Values estimated by a neural network for real and hypothetical materials (not first-principles results):

ML-r2SCAN meta-GGA run on Mg4Zr2Sc11Rh4 in I4/mmm finished: transverse sound speed = 2.70 km/s